ML-HSE06 hybrid DFT gives the (001) surface of Cr2GeO4 (space group Fddd) (from the bulk band edges) an ionization potential of 6.16 eV. ML-HSE06 hybrid DFT gives MnFeAs2O8(110) (space group Pmn21, orthorhombic) (from the bulk band edges) an ionization potential of 9.27 eV. ML-r2SCAN meta-GGA gives CdPb6TeS10(011) (space group C2221, orthorhombic) (from the bulk band edges) an ionization potential of 5.43 eV. ML-r2SCAN meta-GGA predicts that the (0001) surface of potassium hexafluorovanadate(V) (space group R-3m, rhombohedral) (from the bulk band edges) has an ionization potential of 9.68 eV. ML-HSE06 hybrid DFT gives strontium monoselenide(110) (space group I4/mcm, tetragonal) (from the bulk band edges) an ionization potential of 4.65 eV. ML-r2SCAN meta-GGA gives Au3YS3(120) (space group Pccm, orthorhombic) (from the bulk band edges) an ionization potential of 5.75 eV. ML-r2SCAN+U predicts that lanthanum gallium oxide(110) (space group I41, tetragonal) (from the bulk band edges) has an ionization potential of 6.06 eV. ML-HSE06 hybrid DFT predicts that the (01-12) surface of RaAl2Bi2O7 (space group R32) (from the bulk band edges) has an ionization potential of 6.58 eV. ML-HSE06 hybrid DFT gives aluminum orthotantalate(111) (space group C2/m, monoclinic) (from the bulk band edges) an ionization potential of 8.43 eV. ML-r2SCAN meta-GGA gives Ag2As2O7(11-1) (space group C2/m, monoclinic) (from the bulk band edges) an ionization potential of 7.38 eV. ML-r2SCAN meta-GGA predicts that AmScO3(114) (space group Pnma, orthorhombic) (from the bulk band edges) has an ionization potential of 4.38 eV. ML-r2SCAN meta-GGA predicts that ScIn2N3(001) (space group Immm, orthorhombic) (from the bulk band edges) has an ionization potential of 4.43 eV. ML-r2SCAN meta-GGA gives ThCu2F8(010) (space group I222, orthorhombic) (from the bulk band edges) an ionization potential of 8.23 eV. ML-HSE06 hybrid DFT gives C14H26Cu2N4O10(11-1) (space group P-1, triclinic) (from the bulk band edges) an ionization potential of 6.56 eV. ML-HSE06 hybrid DFT gives trirubidium phosphide(10-11) (space group P63/mmc, hexagonal) (from the bulk band edges) an ionization potential of 1.97 eV. ML-r2SCAN meta-GGA gives GaSO4F(110) (space group C2/c, monoclinic) (from the bulk band edges) an ionization potential of 10.35 eV.